# ML estimates (not calculations)

We ran ML-r²SCAN on NdCuGa<sub>3</sub> in I4mm, no. 107 and found that its plasma frequency is 4.93 eV.
We ran ML-r²SCAN on YNbZn<sub>6</sub> in P4mm, no. 99 and found that its plasma frequency is 3.89 eV.
When LaRh<sub>2</sub>Y<sub>2</sub> in I4/mmm, no. 139 is calculated with ML-r²SCAN, the plasma frequency is 3.66 eV.
When Mn3Ga4 in P3m1 is calculated with ML-r²SCAN, the plasma frequency is 3.00 eV.
We ran ML-r²SCAN on In<sub>5</sub>Al<sub>4</sub>Pd in P4/mmm, no. 123 and found that its plasma frequency is 8.12 eV.
We ran ML-r²SCAN on Ba<sub>24</sub>LuMn<sub>3</sub>Al<sub>12</sub> in P4mm, no. 99 and found that its plasma frequency is 1.35 eV.
We ran ML-r²SCAN on A15 V<sub>3</sub>Rh and found that its Drude plasma frequency calculated with r2SCAN is 3.73 eV.
When Ba<sub>2</sub>GaBiSb in P2<sub>1</sub>/m, no. 11 is calculated with ML-r²SCAN+rVV10, the plasma frequency is 2.30 eV.
When Y3Nb in Fm-3m is calculated with ML-r²SCAN, the plasma frequency is 3.03 eV.
We ran ML-r²SCAN on Mn<sub>5</sub>IrAl<sub>6</sub> in Cmmm, no. 65 and found that its plasma frequency is 3.24 eV.
When Hf<sub>4</sub>O<sub>7</sub>F in P-43m, no. 215 is calculated with ML-r²SCAN, from the Fermi surface, the average plasma frequency ω<sub>p</sub> is 1.88 eV.
When Sr<sub>4</sub>Al<sub>5</sub>As<sub>6</sub>Ir<sub>2</sub>Os<sub>6</sub> in I4/mmm, no. 139 is calculated with ML-r²SCAN, the plasma frequency is 3.21 eV.
When TiSn in P6<sub>3</sub>/mmc, no. 194 is calculated with ML-r²SCAN, the plasma frequency is 2.41 eV.
When Ti<sub>2</sub>GeO<sub>2</sub> in P1, no. 1 is calculated with ML-r²SCAN, the plasma frequency is 2.28 eV.
When La<sub>6</sub>AuSi<sub>2</sub> in Immm, no. 71 is calculated with ML-r²SCAN, the plasma frequency is 1.49 eV.
We ran ML-r²SCAN on Mg2Al3Ge4 in Cmce and found that its plasma frequency is 4.46 eV.